Surrogate-model predictions

ML-predicted DFT-HSE06 predicts that a complex of a substitutional In impurity at the Hf site and an interstitial vanadium atom in monoclinic hafnium(IV) oxide (remark: shallow levels aren't counted) has a (2+/1+) thermodynamic transition level above the valence band edge of 2.72 eV.